Crystal	Symmetry	Functional	ħω_p [eV]
Al1 P3 Pt7 Sr2	#119	ML-DFT-r2SCAN	2.54
CuAgIn2	Amm2	ML-DFT-r2SCAN	7.90